# Machine-learning estimates for materials that may not exist

- Co3InRu2 in P4/mmm, Co migration by the interstitial mechanism, path: the easiest: ML-r²SCAN on a learned potential's paths migration energy 0.60 eV
- SnB2O4 in Pbcn, B migration by the vacancy mechanism, charge: 2, path: the easiest: ML-r²SCAN on a learned potential's paths migration energy 1.48 eV